## Si4Ge2As6Os3 (01-11) (P3221, No. 154)
ML-DFT (r2SCAN) results
E_vac − E_VBM: 5.01 eV

## LaOF (P4/nmm, No. 129), nitrogen atom occupying an oxygen lattice site (N_O)
ML-r²SCAN with HSE06 band edges results
remark: further charges may be stable
(0/−) thermodynamic transition level above the valence band edge: 2.20 eV

## TiZrOH glass (atomic ratio Ti:Zr:O:H = 44:8:6:42, 1.902 g/cc)
ML-DFT (r2SCAN) results
remark: a learned potential made the glass
total dielectric constant (electronic + ionic): 15.0

## Ni3La/a-ZrO2 interface
ML-DFT (r2SCAN) results
remark: a learned potential made the glass; this method failed a lab check
eWF: 3.65 eV

## GaMo/a-HfO2 interface
ML-DFT (r2SCAN) results
remark: a learned potential made the glass
work of separation with slabs frozen at the interface geometry: 0.96 J m⁻²

## Hf9Mn2CoC12 (131) (Cmmm, No. 65)
ML-RPBE results
RPBE-calculated carbon adsorption energy ΔE_C*: 2.06 eV

## glassy NiMoSi (atomic ratio Ni:Mo:Si = 69:16:15)
ML-DFT (r2SCAN) results
remark: a learned potential made the glass
E_form: -0.11 eV per atom

## Si–Mg–B–O–N glass (25.6 at.% Si, 11.7 at.% Mg, 6.1 at.% B, 25.5 at.% O and 31.1 at.% N)
ML-r²SCAN+rVV10 results
remark: a learned potential made the glass
Young's modulus: 149 GPa

## NiBC glass (atomic ratio Ni:B:C = 25:48:27, 2.599 g/cc)
ML-r²SCAN+rVV10 results
remark: a learned potential made the glass
Young's modulus: 292 GPa

## In(TeO3)Cl (P21/c, No. 14)
ML-r²SCAN+rVV10 results
average electron effective mass: 1.29 m₀

## PtSn2(110) (Fm-3m)/Ca2PI(10-14) (R-3m) interface
ML-r²SCAN+rVV10 results
remark: this method failed a lab check
interfacial work of separation: 0.73 J m⁻²

## Hf–Al–O–N glass (40 at.% Hf, 1.7 at.% Al, 9.9 at.% O and 48.4 at.% N)
ML-r²SCAN with HSE06's shift results
remark: a learned potential made the glass; this method failed a lab check
estimated E_Tauc: 2.83 eV